Estimates, from a fitted model

Columns: ML-estimated total thermal conductivity [W/(m K)]; ML-estimated highest optical phonon frequency [cm⁻¹]; ML-estimated bulk modulus [GPa]; ML-estimated Debye θ [K]
B1 O1 Rb1 Se1 = 1.39 1700 17 163
Ga5AgSe8 = 1.64 280 43 230
O12 Pr3 Sc5 = 3.81 680 170 546
Ca4 Dy1 La3 O10 = 1.38 630 110 423
Ca1.004Mg0.982Mo0.0003Fe0.0107Mn0.003Si2O6 = 5.6 1100 110 660
Cr1 Sn1 Te3 = 1.20 250 33 181
Br13 K5 Sn4 = 0.429 170 15 140
Ga1.88Fe0.12NiO4 = 6.2 730 200 544